ML-r2SCAN gives Rh alloyed with Pt (T = 650 K) a free energy of segregation to grain boundaries of -0.22 eV. ML-r2SCAN predicts that Ti alloyed with Pb (T = 650 K) has a free energy of segregation to grain boundaries of -0.35 eV. ML-r2SCAN gives Pt in Au at 600 K a free energy of segregation to grain boundaries of -0.06 eV. ML-r2SCAN gives Al alloyed with Be (T = 800 K) a free energy of segregation to grain boundaries of -0.37 eV. ML-r2SCAN gives Li dissolved in Co (hcp) at 600 K a free energy of segregation to grain boundaries of -0.20 eV. ML-r2SCAN predicts that Ir in Al at 800 K has a free energy of segregation to grain boundaries of -0.62 eV. ML-r2SCAN gives Mo alloyed with Re (T = 900 K) a free energy of segregation to grain boundaries of -0.27 eV. ML-r2SCAN predicts that Pt alloyed with Li (T = 600 K) has a free energy of segregation to grain boundaries of 0.02 eV. ML-r2SCAN predicts that Mg in Co at 750 K has a free energy of segregation to grain boundaries of -0.51 eV. ML-r2SCAN gives Ir alloyed with Ga (T = 800 K) a free energy of segregation to grain boundaries of -0.41 eV. ML-r2SCAN gives Cu alloyed with Li (T = 850 K) a free energy of segregation to grain boundaries of -0.23 eV. ML-r2SCAN predicts that W alloyed with H (T = 600 K) has a free energy of segregation to grain boundaries of -1.42 eV. ML-r2SCAN gives Al alloyed with Pt (T = 400 K) a free energy of segregation to grain boundaries of -0.58 eV. ML-r2SCAN predicts that Sc in Au at 800 K has a free energy of segregation to grain boundaries of -0.14 eV. ML-r2SCAN gives Cu alloyed with Rh (T = 650 K) a free energy of segregation to grain boundaries of -0.13 eV. ML-r2SCAN gives Y in Mo at 500 K a free energy of segregation to grain boundaries of -1.45 eV. ML-r2SCAN predicts that Ru alloyed with Zn (T = 800 K) has a free energy of segregation to grain boundaries of -0.47 eV. ML-r2SCAN predicts that Cu alloyed with Sc (T = 750 K) has a free energy of segregation to grain boundaries of -0.79 eV. ML-r2SCAN predicts that Al alloyed with Be (T = 900 K) has a free energy of segregation to grain boundaries of -0.37 eV. ML-r2SCAN predicts that W alloyed with Li (T = 600 K) has a free energy of segregation to grain boundaries of -0.83 eV. ML-r2SCAN gives Mn in Ti at 550 K a free energy of segregation to grain boundaries of -0.17 eV. ML-r2SCAN predicts that Mo dissolved in Co (hcp) at 600 K has a free energy of segregation to grain boundaries of -0.25 eV. ML-r2SCAN gives Rh in Cu at 900 K a free energy of segregation to grain boundaries of -0.13 eV. ML-r2SCAN gives Ag alloyed with Hf (T = 600 K) a free energy of segregation to grain boundaries of -0.09 eV. ML-r2SCAN predicts that Al alloyed with Tl (T = 400 K) has a free energy of segregation to grain boundaries of -0.77 eV. ML-r2SCAN predicts that Ir alloyed with Ti (T = 550 K) has a free energy of segregation to grain boundaries of -0.21 eV. ML-r2SCAN gives Ni alloyed with Te (T = 750 K) a free energy of segregation to grain boundaries of -0.92 eV. ML-r2SCAN predicts that Ba in W at 900 K has a free energy of segregation to grain boundaries of -3.05 eV. ML-r2SCAN predicts that Cu alloyed with O (T = 700 K) has a free energy of segregation to grain boundaries of -0.82 eV. ML-r2SCAN predicts that K dissolved in Co (hcp) at 600 K has a free energy of segregation to grain boundaries of -1.75 eV. ML-r2SCAN gives Ba in Co at 400 K a free energy of segregation to grain boundaries of -2.22 eV. ML-r2SCAN predicts that Mo alloyed with Se (T = 650 K) has a free energy of segregation to grain boundaries of -1.46 eV.